Values estimated by a neural network for possibly hypothetical materials (not first-principles results)

compound	space group	case	method	E_vac − E_VBM [eV]
SrIBr	P-3m1	(10-13) surface	ML-r2SCAN+rVV10	6.7